Output of a DFT surrogate for possibly hypothetical materials (not first-principles results):

| Compound | Space group | Method | Remark | Highest zone-center phonon [cm⁻¹] |
|---|---|---|---|---|
| Ni15O28 | P-1 | ML-r²SCAN+U | without LO-TO splitting | 747 |
| RaIn2Te2O2 | Cccm | ML-r²SCAN+rVV10 | without LO-TO splitting | 554 |